Estimated by a model fitted to DFT

estimated r2SCAN+rVV10 run on Cmcm LaRh(010) with a Pm-3m YbHg(100) overlayer finished: work of separation W_sep = 1.72 J/m²
estimated r2SCAN+rVV10 run on I4_1md NbAs(001) with a P4/mmm MnPt(110) overlayer finished: work of separation W_sep = 3.97 J/m²
estimated r2SCAN+rVV10 run on P6/mmm CoSn(10-10) with an I4/mmm TaNi2(001) overlayer finished: work of separation W_sep = 3.58 J/m²
estimated r2SCAN+rVV10 run on film of Na(110) on V-terminated cubic perovskite-structured SrVO3(001) (remark: this method has passed no lab check, and failed one on pairs that react) finished: work of separation W_sep = 1.5 J/m²
estimated r2SCAN+rVV10 run on P-3m1 Ti2O(01-11) on Pmmn Cu3Al(100) finished: work of separation W_sep = 3.08 J/m²
estimated r2SCAN+rVV10 run on P63/mmc Ti(10-10) on P-31m BaSb2O6(11-20) (remark: this method failed a lab check: work of separation) finished: work of separation W_sep = 5.03 J/m²
estimated r2SCAN+rVV10 run on P-6m2 MoP(0001) with a Fm-3m HoS(100) overlayer finished: work of separation W_sep = 2.64 J/m²
estimated r2SCAN+rVV10 run on C2/c BiVO4(110) with a Pm-3n V3Sb(100) overlayer (remark: this method failed a lab check: work of separation) finished: work of separation W_sep = 2.06 J/m²
estimated r2SCAN+rVV10 run on Pm-3m LaZn(100) with a Fm-3m HfB12(100) overlayer finished: work of separation W_sep = 3.75 J/m²
estimated r2SCAN+rVV10 run on Fm-3m HoTe(100) with a P6_3/mmc Zr(10-10) overlayer finished: work of separation W_sep = 1.95 J/m²
estimated r2SCAN+rVV10 run on Fm-3m CaO(100) with an I4/mmm Ca4Bi2O(001) overlayer finished: work of separation W_sep = 0.72 J/m²
estimated r2SCAN+rVV10 run on F-43m CdTe(111)A with a P6_3/mmc Mo2GaC(0001) overlayer (remark: this method failed a lab check: work of separation) finished: work of separation W_sep = 2.23 J/m²